Estimates, from a fitted model

# ML-estimated fundamental gap [electron-volts]; ML-estimated Young's modulus [GPa]; ML-estimated formation enthalpy [eV per atom]; ML-estimated volume per atom [Å³]
Mn3P2S8 | 2.81 50 -0.73 20.9
AlAsSe4 | 1.82 27.1 -0.46 27.1
CuOSNI0.01Br0.03 | 2.47 33.7 -0.15 15.59
Sn5NiSe8 | 0.64 52 -0.41 24.9
In0.06Ga0.94Sb | 0.65 78 -0.20 28.8
Ba2Ni0.07Zn0.93TeO6 | 3.63 134 -2.33 13.72
RbSbWO6 | 3.33 145 -2.04 15.06
FeZn2LiO4 | 2.57 122 -1.85 11.09
Bi0.02Zn0.98O | 3.18 113 -1.78 12.11
AgGaSe8Si3 | 2.52 43.8 -0.57 24.9
LaSc3S6 | 1.86 96 -2.26 21.3
ZnO0.8Te0.2 | 1.77 92 -1.49 14.58
KEu0.8Zn0.2PSe4 | 1.97 26.9 -1.11 29.0
DyCo3O6 | 1.31 202 -1.97 10.23
CoCd3Se2Br4 | 2.42 29.6 -0.82 27.7
In0.36Ga1.64HgSe4 | 1.87 52 -0.60 25.8
Gd2BaSe4 | 2.22 68 -2.21 28.6
K3Sb2I9 | 2.00 15.8 -0.88 43.7
YNiAsO5 | 3.86 151 -2.33 12.06
Zr0.93Se0.6S1.4 | 1.51 62 -1.71 23.3
Ga4Sb2O9 | 3.30 114 -1.94 12.93
DyAsS4 | 2.38 49.8 -1.00 23.4
CdSb0.62Bi0.38 | 0.29 44.9 -0.06 28.9
C2HfS6 | 2.54 18.3 -0.45 24.1